YAg4AsP10 (space group P2_1/m, #11)
functional: ML-DFT (r2SCAN)
remark: without LO-TO splitting
highest phonon wavenumber at q = 0 (without LO–TO splitting): 478 cm⁻¹

HfRu2Ir3LaAs4 (space group Pm)
functional: ML-DFT (r2SCAN)
remark: without LO-TO splitting
highest phonon wavenumber at q = 0 (without LO–TO splitting): 289 cm⁻¹

Gd7ScNb8O32 (space group C2, #5)
functional: ML-DFT (r2SCAN)
remark: without LO-TO splitting
highest phonon wavenumber at q = 0 (without LO–TO splitting): 819 cm⁻¹

PaSbF10 (space group P-1, #2)
functional: ML-r2SCAN+rVV10
remark: without LO-TO splitting
highest phonon wavenumber at q = 0 (without LO–TO splitting): 722 cm⁻¹

Ba2ZnSe2F2 (space group P-4m2)
functional: ML-r2SCAN+rVV10
remark: without LO-TO splitting
highest phonon wavenumber at q = 0 (without LO–TO splitting): 286 cm⁻¹

SbCl4F (space group I-4)
functional: ML-DFT (r2SCAN)
remark: without LO-TO splitting
highest phonon wavenumber at q = 0 (without LO–TO splitting): 474 cm⁻¹

Sc3(TeO6)(BO3) (space group P6_3, #173)
functional: ML-DFT (r2SCAN)
remark: without LO-TO splitting
highest phonon wavenumber at q = 0 (without LO–TO splitting): 1264 cm⁻¹

Ca23CrSn4O32 (space group P2/m, #10)
functional: ML-DFT (r2SCAN)
remark: without LO-TO splitting
highest phonon wavenumber at q = 0 (without LO–TO splitting): 591 cm⁻¹

Hg2ZnSe3 (space group Imm2, #44)
functional: ML-r2SCAN+rVV10
remark: without LO-TO splitting
highest phonon wavenumber at q = 0 (without LO–TO splitting): 207 cm⁻¹

TlMgSiO3(OH) (space group P212121)
functional: ML-DFT (r2SCAN)
remark: without LO-TO splitting
highest phonon wavenumber at q = 0 (without LO–TO splitting): 2886 cm⁻¹

Pt6CuSn (space group Fm-3m, #225)
functional: ML-DFT (r2SCAN)
remark: without LO-TO splitting
highest phonon wavenumber at q = 0 (without LO–TO splitting): 199 cm⁻¹

LaNb6Bi5NO24 (space group P1, #1)
functional: ML-r2SCAN+rVV10
remark: without LO-TO splitting
highest phonon wavenumber at q = 0 (without LO–TO splitting): 971 cm⁻¹

Rb3HgZn2F9 (space group P-3m1)
functional: ML-DFT (r2SCAN)
remark: without LO-TO splitting
highest phonon wavenumber at q = 0 (without LO–TO splitting): 482 cm⁻¹

Hf3N4 (space group R-3m, #166)
functional: ML-DFT (r2SCAN)
remark: without LO-TO splitting
highest phonon wavenumber at q = 0 (without LO–TO splitting): 710 cm⁻¹

KCaMoF6 (space group P-31c)
functional: ML-r2SCAN+U
remark: without LO-TO splitting
highest phonon wavenumber at q = 0 (without LO–TO splitting): 520 cm⁻¹

BaSrInF7 (space group C2/c, #15)
functional: ML-DFT (r2SCAN)
remark: without LO-TO splitting
highest phonon wavenumber at q = 0 (without LO–TO splitting): 478 cm⁻¹

ZnFe2Cl3F3 (space group P4_2/mnm, #136)
functional: ML-r2SCAN+U
remark: without LO-TO splitting
highest phonon wavenumber at q = 0 (without LO–TO splitting): 431 cm⁻¹

Na6MgAl4CrO12 (space group Pc, #7)
functional: ML-r2SCAN+U
remark: without LO-TO splitting
highest phonon wavenumber at q = 0 (without LO–TO splitting): 888 cm⁻¹

FeReF6 (space group C2/m, #12)
functional: ML-r2SCAN+U
remark: without LO-TO splitting
highest phonon wavenumber at q = 0 (without LO–TO splitting): 653 cm⁻¹

Mn2WGeS6 (space group R3, #146)
functional: ML-DFT (r2SCAN)
remark: without LO-TO splitting
highest phonon wavenumber at q = 0 (without LO–TO splitting): 351 cm⁻¹

CaAlNpO6 (space group P2_1/c, #14)
functional: ML-DFT (r2SCAN)
remark: without LO-TO splitting
highest phonon wavenumber at q = 0 (without LO–TO splitting): 850 cm⁻¹

La2Cu2O5 (space group Pnma, #62)
functional: ML-DFT (r2SCAN)
remark: without LO-TO splitting
highest phonon wavenumber at q = 0 (without LO–TO splitting): 624 cm⁻¹

Al2GeTe (space group I-42d)
functional: ML-r2SCAN+rVV10
remark: without LO-TO splitting
highest phonon wavenumber at q = 0 (without LO–TO splitting): 386 cm⁻¹

ScNi3C (space group Pm-3m, #221)
functional: ML-DFT (r2SCAN)
remark: without LO-TO splitting
highest phonon wavenumber at q = 0 (without LO–TO splitting): 556 cm⁻¹